All values below are estimates from a machine-learned model of what the named method would give, not calculations or measurements. Some random noise has been added.

In ML-predicted HSE06, the binding energy (neutral pair relative to its separate neutral parts, positive if bound) associated with Cr at an interstitial site immediately neighbouring Se at a site normally held by Ge in SiGe, ordered as zinc blende (the real alloy is random) is 0.7 eV.
Evaluating the defect-pair binding energy for a complex of Sn on the Si sublattice and the H-on-Si substitution at nearest-neighbour separation in SiGe (remark: all defects neutral) with ML-predicted HSE06 gives 0.3 eV.
Q: What is the ML-predicted r2SCAN relaxed adhesion energy (work per area to split the interface, minimized over which surface keeps the impurity) for an interface holding Cl at a dose of 1.3e15 cm^-2 between CuAu(101) and anti-CdI2-type Ta2C(01-11) (remark: not checked against measurements)? A: 1.35 J/m².
Evaluating the minimum segregation energy (interface minus semiconductor interior, at the most favourable site) for interstitial Ni at the ZrVSi/Si(001) interface (remark: an idealized interface) with ML-predicted r2SCAN gives -1.0 eV.
For C on the Ge sublattice at the interface of Ge(111) with an overlayer of NiSi2 (remark: an idealized interface), we find the ML-predicted r2SCAN dopant segregation energy (best interface site relative to the semiconductor interior, negative if the interface is preferred) to be about 0.8 eV.
According to ML-predicted HSE06, the total binding energy for a vacancy with one Se and one Si on neighbouring lattice sites in Ge (remark: all defects neutral) equals 2.3 eV.
In ML-predicted r2SCAN, the dopant segregation energy (positive if the dopant prefers the semiconductor interior to every interface site) associated with the Cr interstitial at the interface of Ge(001) with an overlayer of YGa (relaxed from COD 2310244) (remark: an idealized interface) is -2.13 eV.
With the ML-predicted HSE06 functional, the interstitial binding energy (relative to the existing neutral cluster and a distant neutral interstitial, positive if bound) for an extra Hf atom between lattice sites trapped by a cluster of four As substituted next to a vacancy in silicon works out to 1.7 eV.
The short answer is that the ML-predicted HSE06 defect-defect binding energy for the Zr_i defect paired with F occupying one O site at nearest-neighbour distance in fluorite CeO2 (remark: all defects neutral) is 0.12 eV.
Our ML-predicted r2SCAN+rVV10 estimate of the impurity-modified work of separation for the CuPd(110)/SiO2(111) (α-cristobalite structure) interface with N at a coverage of 0.44 ML (remark: this method failed a lab check: a work of adhesion's change between two substrates) is 0.8 J/m².
